# Surrogate-model predictions for known or invented materials

Si vacancy hopping in RuSi (ruthenium monosilicide) in P-6m2 (path: the easiest) was studied in ML-r2SCAN on a learned potential's paths, where its migration barrier Em equals 0.76 eV.
The (221) surface of ZrSi15C16 in C2221 was studied in ML-DFT (r2SCAN), where its E_vac − E_VBM equals 5.31 eV.
Within ML-r2SCAN+U, BaZn7Ni4Te4O24 in R-3 is found to have an estimated VBM–CBM gap of 2.25 eV.
the ruthenium(10-10) (P63/mmc)/titanium nitride (100) (Fm-3m) interface was studied in ML-r2SCAN+rVV10 (remark: this method failed a lab check), where its work of interfacial separation equals 3.00 J m⁻².
Within ML-DFT (r2SCAN), AgY2Te4 in I4/mcm is found to have a shear modulus of elasticity of 17.2 GPa.
The (010) surface plane of RhSbSe in Pca21 was studied in ML-DFT (r2SCAN), where its surface formation energy equals 0.77 J m⁻².
Within ML-r2SCAN+U and PBEsol+U, CoAl4Ga2O10 in P21/c is found to have a static relative permittivity of 10.3.
Within ML-DFT (r2SCAN), an amorphous SiO2/HfO2 stack with a layer of rubidium oxide at a cation areal density of 10.9×10¹⁴ cm⁻² (remark: a learned potential made the glass; this method failed a lab check; the HfO2 is largely crystalline) is found to have a ΔVth of -2.192 V.
Ag3PoCl7 in Cm was studied in ML-DFT (r2SCAN), where its hole effective mass equals 3.5 m_e.
Na2BiTaO6 in Fm-3m was studied in ML-hybrid DFT (HSE06), where its estimated VBM–CBM gap equals 2.66 eV.
Within ML-r2SCAN+rVV10, Si5O(AsO4)6 in P-31c is found to have a shear modulus of elasticity of 51 GPa.
A neutral Te vacancy in Pb3GeTe4 in P4/mmm (Te-rich) was studied in ML-r2SCAN+rVV10, where its formation energy E_f equals 2.13 eV.
the TaIr3(111) (Pm-3m)/BiCuS2(001) (Pnma) interface was studied in ML-r2SCAN+rVV10 (remark: this method failed a lab check), where its work of interfacial separation equals 2.22 J m⁻².
Within ML-r2SCAN+rVV10, a-IGO (Ga:In = 51:49) (remark: a learned potential made the glass) is found to have an E-modulus of 113 GPa.
amorphous arsenic-antimony-tellurium-selenium (14 at.% As, 13 at.% Sb, 9 at.% Te and 64 at.% Se) was studied in ML-hybrid DFT (HSE06) (remark: a learned potential made the glass), where its estimated energy gap excluding band tails equals 1.68 eV.
MnSb (manganese antimonide) in Pnma was studied in ML-DFT (PBEsol), where its bulk elastic modulus equals 103 GPa.
The (001) surface of TiSi2O5 in P1 was studied in ML-DFT (r2SCAN), where its surface formation energy equals 0.57 J m⁻².
LiMgBrCl2 in P21/m was studied in ML-r2SCAN+rVV10, where its CBM effective mass equals 0.40 m_e.
Within ML-DFT (r2SCAN), Ba2Au3AlGe4 in P-4m2 is found to have a formation enthalpy of -0.53 eV/atom.
The (100) surface plane of Y3BO6 (yttrium oxyborate) in P21/m was studied in ML-r2SCAN+rVV10, where its surface formation energy equals 1.33 J m⁻².
amorphous zirconium-silicon-hydrogen (10 at.% Zr, 77 at.% Si and 13 at.% H, density 2.502 g/cm³) was studied in ML-r2SCAN+rVV10 (remark: a learned potential made the glass), where its E-modulus equals 121 GPa.
Within ML-r2SCAN+rVV10, BeAgGaSe3 in P21/m is found to have a bulk elastic modulus of 48.1 GPa.
Within ML-DFT (r2SCAN), amorphous Sb41Sn38Te21 oxide (remark: a learned potential made the glass) is found to have an εs of 15.1.
Paired Ti-on-Zr and Zr-on-Ti antisites in ordered SnZr0.25Ti0.75O3 in I4mm (charge: 0) was studied in ML-DFT (r2SCAN), where its total energy change on exchanging the positions of two nearby atoms equals -0.18 eV.
Paired Au-on-Bi and Bi-on-Au antisites in Au2TlBi2 in P4/nmm (charge: 0) was studied in ML-DFT (r2SCAN), where its total energy change on exchanging the positions of two nearby atoms equals 0.97 eV.
ordered K0.75Na0.25GaO2 in P21/c was studied in ML-DFT (r2SCAN), where its isotope-pure κph at T = 300 K, averaged over directions (BTE, r2SCAN) equals 1.35 W/(m K).
Within ML-hybrid DFT (HSE06), Tb replacing Cu in Cu3VSe4 in P-43m (remark: further charges may be stable; 4f levels left out) is found to have an ε(−/0) − Ev of 1.31 eV.
Within ML-DFT (r2SCAN), La4Pd5Sb8 in Amm2 is found to have a formation enthalpy of -0.99 eV/atom.
The (100) surface plane of Y2Ge in I4/mcm was studied in ML-DFT (r2SCAN), where its work function equals 3.04 eV.
Within ML-DFT (r2SCAN), CaNiZn6 in P4/mmm is found to have a bulk resistivity at room temperature of 12.9 uOhm cm.
Within ML-hybrid DFT (HSE06), GaLaV2O8 in I-4m2 is found to have an electronic dielectric constant of 3.93.
Zr3Ti12Nb16Rh in Pm-3m was studied in ML-DFT (r2SCAN), where its bulk elastic modulus equals 139 GPa.